Properties predicted by machine learning for known or invented materials (not calculations).

MoAl6Au5 (space group Cmmm) / ML-r²SCAN / permittivity at 633 nm (ε1) -4.2
ZnCa2Ga2 (space group P4/mbm) / ML-r²SCAN / permittivity at 633 nm (ε1) -8.7
TiMnP (space group F4̄3m, No. 216) / ML-r²SCAN / permittivity at 633 nm (ε1) 6.6
Mg₄Pt₂AlAu (space group P6̄m2, No. 187) / ML-r²SCAN / permittivity at 633 nm (ε1) -4.6
YPt₂Ga (space group P6₃/mmc, No. 194) / ML-r²SCAN / permittivity at 633 nm (ε1) -5.4
Sc₂Y₉Sb (space group P4/mmm, No. 123) / ML-r²SCAN / permittivity at 633 nm (ε1) -3.0
Cu₂VTe₄ (space group P4̄2m, No. 111) / ML-r2SCAN+rVV10 / permittivity at 633 nm (ε1) 7.6
Cu3CaTe4 (space group P-43m) / ML-r2SCAN+rVV10 / permittivity at 633 nm (ε1) -1.4
La₄MgRu (space group F4̄3m, No. 216) / ML-r²SCAN / permittivity at 633 nm (ε1) -8.3
BeFeB₂ (space group Pbam, No. 55) / ML-r²SCAN / permittivity at 633 nm (ε1) 4.9
YMg2Pt2 (space group Cmc21) / ML-r²SCAN / permittivity at 633 nm (ε1) -9.2
Sc₆Rh₂N (space group C2/m, No. 12) / ML-r²SCAN / permittivity at 633 nm (ε1) 0.8
CuBiSb₂ (space group P3, No. 143) / ML-r2SCAN+rVV10 / permittivity at 633 nm (ε1) -7.1
MgPt₂As (space group Cmcm, No. 63) / ML-r²SCAN / permittivity at 633 nm (ε1) 0.4
Mg3Au2Al (space group Cmmm) / ML-r²SCAN / permittivity at 633 nm (ε1) -28.7
CaSn₅ (space group I4/mmm, No. 139) / ML-r²SCAN / permittivity at 633 nm (ε1) -25.4